junction between gallium arsenide and MgS₀.₄₃₇₅Se₀.₅₆₂₅, pseudomorphic on ZnSe(001) | ML-HSE06+SOC (remark: this method failed a lab check) | ΔE_v (GaAs relative to MgS₀.₄₃₇₅Se₀.₅₆₂₅): 2.00 eV
P63/mmc Hf3Al3C5(0001) on P-3m1 CaZn2P2(10-11) | ML-r²SCAN+rVV10 with HSE06 band edges (remark: this method failed a lab check) | n-type barrier height: 0.58 eV
TbNiGe₃ (terbium nickel germanide) (Cmmm, orthorhombic) | ML-r2SCAN | ρ(300 K): 29.0 μΩ·cm
Pt₅Se₄(001) [P2₁/c]/neodymium oxytelluride (101) [I4/mmm] interface | ML-r²SCAN+rVV10 (remark: this method failed a lab check) | work per unit area to separate the interface into two free surfaces: 0.84 J/m^2